Surrogate-model predictions

According to surrogate r2SCAN+rVV10, a film of SrTa₄O₁₁(101̄2) (P6₃22) on ZnTe(110) (F4̄3m) has a work per unit area to separate the interface into two free surfaces of 0.79 J/m^2. At the surrogate r2SCAN+rVV10 level, a film of Rb₂O(100) (Fm3̄m) on YPO₄(110) (I4₁/amd) shows a work per unit area to separate the interface into two free surfaces of 0.33 J/m^2. According to surrogate r2SCAN+rVV10, a film of Ta₅N₆(0001) (P6₃/mcm) on Ti₂O₃(0001) (R3̄c) has a work per unit area to separate the interface into two free surfaces of 4.73 J/m^2. According to surrogate r2SCAN+rVV10, a film of Re(101̄0) (P6₃/mmc) on YB₄(100) (P4/mbm) has a work per unit area to separate the interface into two free surfaces of 3.14 J/m^2. At the surrogate r2SCAN+rVV10 level, the AlPO₄(101̄2)/Na(110) interface (remark: this method failed a lab check: a work of adhesion's change between two substrates) shows a reversible work per unit area to separate the interface into two free surfaces of 0.85 J/m^2. According to surrogate r2SCAN+rVV10, the Nb₂O₅(100)/CuPd(110) interface (remark: this method failed a lab check: a work of adhesion's change between two substrates) has a reversible work per unit area to separate the interface into two free surfaces of 1.08 J/m^2. According to surrogate r2SCAN+rVV10, a film of Ga₂Se₃(010) (Cc) on Cu₂ZnGeS₄(110) (I4̄2m) has a work per unit area to separate the interface into two free surfaces of 0.9 J/m^2. At the surrogate r2SCAN+rVV10 level, a film of CdSiAs₂(101) (I4̄2d) on PbS(100) (Fm3̄m) shows a work per unit area to separate the interface into two free surfaces of 0.31 J/m^2.